Task: estimate the ML-r²SCAN+rVV10 with HSE06 band edges result for GaS monolayer on a HfTe<sub>2</sub> electrode (remark: this method failed a lab check).
Answer: electron barrier height 1.3 eV

Task: estimate the ML-r²SCAN result for BiPt<sub>6</sub>O<sub>8</sub> (Pm-3, #200).
Answer: predicted E<sub>gap</sub> 0.0 eV

Task: estimate the ML-r²SCAN+rVV10 result for Al<sub>0.61</sub>Si<sub>0.34</sub>Hf<sub>0.05</sub>O<sub>0.744</sub>N<sub>0.634</sub> glass (remark: a learned potential made the glass).
Answer: Young's modulus 182 GPa

Q: What does ML-HSEsol give for CaHgAsI (Fm-3m, #225)?
A: The predicted E<sub>gap</sub> is 1.3 eV.

Q: What does an ML model of a learned potential give for As<sub>27</sub>Ge<sub>13</sub>Si<sub>13</sub>Se<sub>18</sub>S<sub>29</sub> glass?
A: The specific mass is 3.3 g/cc.

Q: What does ML-HSE06 + spin-orbit coupling give for the GaAs<sub>0.5</sub>Sb<sub>0.5</sub>/In<sub>0.125</sub>Al<sub>0.875</sub>As heterojunction grown on AlP(001) (remark: this method failed a lab check)?
A: The hole barrier from the first layer into the second layer is 1.2 eV.

Q: What does ML-r²SCAN with HSE06 band edges give for N incorporated on the O sublattice (N<sub>O</sub>) in CaZn<sub>2</sub>O<sub>3</sub> (Immm, #71) (remark: further charges may be stable)?
A: The (0/1-) acceptor level above the valence band is 1.3 eV.

Q: What does ML-r²SCAN+rVV10 give for Sn2TiO4 (P-3)?
A: The E<sub>f</sub> is -2.2 eV atom⁻¹.

Q: What does ML-r²SCAN give for bromine in copper at 850 K?
A: The ΔG<sub>seg</sub> (bulk → GB) is -1.1 eV.

Task: estimate the ML-r²SCAN+rVV10 with HSE06 band edges result for MoSi<sub>2</sub>N<sub>4</sub> monolayer on a RuO<sub>2</sub>(110) electrode (remark: this method failed a lab check).
Answer: electron barrier height 1.5 eV

Task: estimate the ML-r²SCAN result for HfZr<sub>3</sub>TiNb<sub>3</sub>Si<sub>8</sub> (P2<sub>1</sub>/m, #11).
Answer: plasma energy ħω_p 2.9 eV

Task: estimate the ML-r²SCAN result for B<sub>53</sub>Ta<sub>35</sub>Al<sub>12</sub> glass (3.137 g/cc) (remark: a learned potential made the glass).
Answer: ε(0) 17